Estimates from a network trained on simulations for known or invented materials (not first-principles results):

formula & space group & functional & estimated E$_{gap}$ [eV] \\
\hline
RbScGe$_2$Se$_9$ & Cc, No. 9 & ML-QSGW & 3.01 \\
Hf2Sc4Mo2Ir3O12 & Pmmn & ML-DD-RSH-CAM & 1.18 \\
BaCd$_4$Se$_2$S$_3$ & Fmm2, No. 42 & ML-HSE06 & 2.07 \\
MnAl$_2$SeS$_3$ & P1, No. 1 & an ML model of an optimally tuned hybrid with spin-orbit coupling & 4.39 \\